Learned estimates of DFT results for real and hypothetical materials (not simulated directly):

Compound; Theory; n-type Schottky barrier [eV]
sinoite-structured Si2N2O(010) with a Cu(111) overlayer; ML-r2SCAN+rVV10 with HSE06 band edges; 4.2
orthorhombic perovskite-structured LaGaO3(100) with a Sb(0001) overlayer; ML-r2SCAN+rVV10 with HSE06 band edges; 2.2